Surrogate-model predictions

[estimated r²SCAN+rVV10] hexagonal PtSn(10-11) on an orthorhombic CuSe2(010) substrate: work of separation = 1.3 J/m²
[estimated r²SCAN+rVV10] hexagonal NiSb(10-10) on a tetragonal WSi2(001) substrate: work of separation = 1.6 J/m²
[estimated r²SCAN+rVV10] monoclinic YTaO4(001) on a TiO2(101) [I4_1/amd] substrate: work of separation = 1.3 J/m²
[estimated r²SCAN+rVV10] P63/mcm Ta5N6(0001) on Cmcm HfSi2(010): work of separation = 3.1 J/m²
[estimated r²SCAN+rVV10] rhombohedral Ba2NF(01-12) on a monoclinic As2Te3(100) substrate: work of separation = 0.8 J/m²
[estimated r²SCAN+rVV10] B2 HoHg(100) on an α-GaGeTe(0001) substrate (remark: this method failed a lab check: work of separation): work of separation = 1.7 J/m²
[estimated r²SCAN+rVV10] triclinic CaGe2O5(100) on a tetragonal WO3(001) substrate: work of separation = 0.7 J/m²
[estimated r²SCAN+rVV10] A15 W(100) on a trigonal MgI2(0001) substrate (remark: this method failed a lab check: work of separation): work of separation = 0.5 J/m²
[estimated r²SCAN+rVV10] WC-type ZrTe(11-20) on a MgCu2-type ScNi2(110) substrate: work of separation = 2.7 J/m²
[estimated r²SCAN+rVV10] P63mc Ru7B3(0001) on P-6m2 LiPd(0001): work of separation = 3.3 J/m²
[estimated r²SCAN+rVV10] Sc(0001) deposited on thortveitite-structured Sc2Si2O7(110) (remark: this method failed a lab check: a work of adhesion's change between two substrates): work of separation = 1.6 J/m²
[estimated r²SCAN+rVV10] face-centered cubic Pt(100) on a monoclinic MoO2(10-1) substrate: work of separation = 2 J/m²